# A fitted model's guesses for possibly hypothetical materials

triclinic NiC<sub>2</sub>SeH<sub>2</sub>Br in P-1, #2 was studied in ML-r2SCAN and r2SCAN+rVV10, where its static dielectric constant κ equals 5.47. Within an ML model of a dielectric-dependent hybrid + spin-orbit coupling, NaTaO3/K0.5Na0.5TaO3 on BiAl0.75Sc0.25O3(001) (remark: this method failed a lab check) is found to have a ΔE<sub>v</sub> (NaTaO<sub>3</sub> relative to K<sub>0.5</sub>Na<sub>0.5</sub>TaO<sub>3</sub>) of -0.16 eV.